# Neural-network predictions (not calculations)

| Compound | Space group | Theory | Shear modulus of elasticity [GPa] |
|---|---|---|---|
| C$_{8}$H$_{22}$I$_{6}$N$_{2}$ | P-1, no. 2 | ML-r2SCAN+rVV10 | 5 |
| Ca$_{3}$Cu$_{2}$Zn$_{2}$Bi$_{4}$ | P-3m1, no. 164 | ML-r2SCAN+rVV10 | 26 |
| ordered NbW$_{0.25}$Mo$_{0.75}$ | P4/mmm, no. 123 | ML-r²SCAN | 78 |
| Y$_{3}$Pd$_{2}$PtGa$_{3}$ | P-62m, no. 189 | ML-r²SCAN | 35 |
| CoFe7Mo12O48 | P1 | ML-r2SCAN+U | 24 |
| SrCuAl$_{3}$ | I-4m2, no. 119 | ML-r²SCAN | 42 |
| SrY$_{2}$Zn$_{3}$Sn$_{2}$O$_{11}$ | P2$_{1}$, no. 4 | ML-r²SCAN | 65 |
| La$_{9}$Sc$_{3}$Al$_{7}$Sn$_{6}$C$_{3}$ | R-3m, no. 166 | ML-r²SCAN | 47 |
| Ca$_{2}$MgPd$_{3}$Ge$_{4}$ | P-4m2, no. 115 | ML-r²SCAN | 27 |
| Ba$_{4}$Al$_{6}$Sb$_{3}$As$_{4}$ | R3m, no. 160 | ML-r2SCAN+rVV10 | 28 |
| UZnIn | Fd-3m, no. 227 | ML-r²SCAN | 42 |
| TmRuP | P-62m, no. 189 | ML-r²SCAN | 98 |
| Sc$_{3}$Ag$_{2}$Sn | Cmmm, no. 65 | ML-r²SCAN | 33 |
| Zr$_{4}$Ga$_{10}$FeCo$_{6}$ | P-3, no. 147 | ML-r²SCAN | 61 |
| Ni$_{13}$Pt$_{41}$ | Im-3m, no. 229 | ML-r²SCAN | 78 |
| Ba$_{4}$BiSb$_{3}$O$_{12}$ | R-3, no. 148 | ML-r²SCAN | 56 |
| Na$_{2}$CrZrSe$_{4}$ | P2/m, no. 10 | ML-r²SCAN | 30 |
| GdI | R-3m, no. 166 | ML-r2SCAN+D4 | 12 |
| Hf$_{3}$WC$_{4}$ | C2/m, no. 12 | ML-PBEsol | 214 |
| HfTi$_{2}$MgC | P4/mmm, no. 123 | ML-r²SCAN | 99 |
| HfZn$_{15}$ | P-6m2, no. 187 | ML-r²SCAN | 45 |
| Ba$_{3}$Sn$_{4}$Bi | Cmcm, no. 63 | ML-r2SCAN+rVV10 | 18 |
| Ir4ZnW3 | R-3m | ML-r²SCAN | 156 |
| BaSrPd | Pnma | ML-r²SCAN | 11 |
| YAg3Ga | Cm | ML-r²SCAN | 26 |
| MnSc$_{2}$Se$_{4}$ | Fd-3m, no. 227 | ML-r2SCAN+D4 | 24 |
| LaCo$_{2}$Ni$_{3}$ | Pmma, no. 51 | ML-r²SCAN | 52 |
| SmOH | Pnma | ML-r²SCAN | 65 |
| BeNbVO6 | P3 | ML-r²SCAN | 60 |
| Ca$_{2}$Al$_{2}$B$_{8}$S$_{17}$ | Amm2, no. 38 | ML-r²SCAN | 37 |
| ScHf$_{4}$N$_{5}$ | R-3m, no. 166 | ML-r²SCAN | 173 |
| Ti$_{2}$PdIn$_{3}$Se$_{2}$ | P-4m2, no. 115 | ML-r²SCAN | 29 |